Estimated by a model fitted to DFT

* hafnon, HfSiO4, Be on Si's site next to a vacancy of Hf: ML-HSE06 (remark: shallow levels aren't counted) ε(+2/+1) referenced to the valence band edge 0.58 eV
* β-Si3N4, nearest-neighbor pair of a Sc atom occupying a Si site and P on the Si site: ML-HSE06 (remark: shallow levels aren't counted) transition level above valence band (0/-2) 4.47 eV
* rutile SnO2, Cl atom occupying an O site paired with a F_O substitution: ML-predicted HSE06 defect-pair binding energy for Cl_O(+1) + F_O(+1) → Cl_O–F_O(+2) -0.19 eV
* bulk 2H-WSe2, Ge on W's site next to interstitial Cl: estimated HSE06 fixed-charge binding energy (q = -1) 1.3 eV
* crystalline InGaZnO4, with Ga and Zn ordered in rows, substitutional Nb on the Ga sublattice next to an O_i interstitial: ML-predicted HSE06 complex binding energy for total charge +2 0.2 eV
* ZnTe, Fe_Zn bound to a nearest-neighbour Zn vacancy in charge state -3, zinc-blende: surrogate HSE06 migration barrier 1.23 eV
* polar orthorhombic HfO2, Ti_Hf-W_Hf pair: ML-predicted HSE06 (remark: shallow levels aren't counted) -6/-8 ionization level above the VBM 6.03 eV
* α-quartz SiO2, nearest-neighbor pair of a Cu interstitial and a Mg_Si substitution: ML-predicted HSE06 (remark: shallow levels aren't counted) thermodynamic charge transition level (-1/-3) from the valence band 7.49 eV
* 4H-SiC [P63mc], Ba on C's site next to C on Si's site: ML-estimated HSE06 (remark: shallow levels aren't counted) +1/0 level relative to the VBM 1.3 eV
* monoclinic ZrO2, F_O-W_Zr complex: ML-predicted HSE06 (remark: shallow levels aren't counted) ε(+1/0) referenced to the valence band edge 4.5 eV
* sapphire (Al2O3), Li at an Al site beside substitutional Ag on the Al sublattice: ML-estimated HSE06 binding energy (positive if they attract) (Ag_Al(-2) + Li_Al(-2) → Ag_Al–Li_Al(-4)) -1.57 eV
* rutile TiO$_2$, defect pair of Mg replacing Ti and an interstitial vanadium atom: ML-predicted HSE06 binding energy (neutral pair from neutral constituents, energy released on pairing) 5.42 eV
* bixbyite In2O3, Si_O-Ni_i pair: ML-HSE06 (remark: shallow levels aren't counted) transition level below conduction band (+7/+6) 2.11 eV
* hexagonal GaN, complex of interstitial F and an extra, interstitial N atom: surrogate HSE06 (remark: shallow levels aren't counted) energy of the +2/+1 transition above the valence band top 0.94 eV
* Hf0.5Zr0.5O2 in hafnia's polar orthorhombic form, with Hf and Zr in alternate (001) planes, In on Hf's site next to a vacancy of Hf: ML-estimated HSE06 binding energy for E_F pinned at the host's own trapped hole's level 0.69 eV
* C [Fd-3m], C vacancy beside a Ge_C substitution: estimated HSE06 energy lowering upon pairing, Ge_C(0) + v_C(-1) → Ge_C–v_C(-1) 6.71 eV
* ZB InP, N_i defect and As on the P sublattice on neighbouring sites: ML-predicted HSE06 (remark: shallow levels aren't counted) energy of the 0/-1 transition below the conduction band bottom 0.39 eV
* alpha-quartz GeO2, Ga_Ge-P_O complex: surrogate HSE06 (remark: shallow levels aren't counted) transition level above valence band (+2/+1) 2.46 eV
* silicon, Cl atom at an interstitial site beside a Sc atom occupying a Si site: estimated HSE06 (remark: shallow levels aren't counted) +2/+1 ionization level above the VBM 0.05 eV
* bixbyite Sc2O3, La_Sc-Si_Sc pair: ML-predicted HSE06 binding energy of the +1 complex 0.42 eV
* wurtzite AlN [P63mc], nearest-neighbor pair of a N interstitial and an Al vacancy: ML-estimated HSE06 (remark: shallow levels aren't counted) location of ε(0/-1) above the valence band edge 2.89 eV
* sinoite (Si2N2O), C in place of one N atom next to a Be interstitial: ML-estimated HSE06 binding energy evaluated at mid-gap 3 eV
* tetragonal SrTiO3 [I4/mcm], W_Ti-V_O complex: ML-estimated HSE06 E_B (neutral) 0.11 eV
* β-Ga2O3 [C2/m], nearest-neighbor pair of interstitial oxygen and carbon at a gallium site: ML-HSE06 (remark: shallow levels aren't counted) location of ε(+1/-1) above the valence band edge 2.67 eV
* SiGe, ordered as zinc blende (the real alloy is random), Zn on the Ge sublattice and one Zn atom in place of a host Ge atom on neighbouring sites: estimated HSE06 binding energy of the -1 complex -0.17 eV
* zinc-blende ZnSe [F-43m], La_Zn-Si_Zn complex: ML-estimated HSE06 (remark: shallow levels aren't counted) ε(+3/+1) referenced to the valence band edge 1.6 eV
* bixbyite Y2O3, complex of a S atom occupying an O site and a Cl atom at an interstitial site: estimated HSE06 (remark: shallow levels aren't counted) +5/+3 level, VBM-referenced 0.57 eV
* zinc-blende GaP [F-43m], nearest-neighbour configuration of interstitial Cu and the Mg_Ga substitutional defect: ML-predicted HSE06 fixed-charge binding energy for Mg_Ga(-1) + Cu_i(+1) → Mg_Ga–Cu_i(0) 0.61 eV
* bulk 2H-MoS2, Ti on Mo's site next to W on Mo's site: ML-HSE06 binding energy (positive if they attract) (between neutral defects) -0.13 eV
* aluminum arsenide, interstitial vanadium diffusion, charge state +2: estimated DFT (r2SCAN) migration barrier 1.63 eV
* YOF [R-3m], interstitial Au atoms [+3], rhombohedral: ML-estimated r2SCAN rate-limiting migration barrier 1.65 eV
* CaF2 [Fm-3m], nearest-neighbour pair of N on the F sublattice and S substituting for F: estimated HSE06 fixed-charge binding energy for N_F(+2) + S_F(+3) → N_F–S_F(+5) 0.64 eV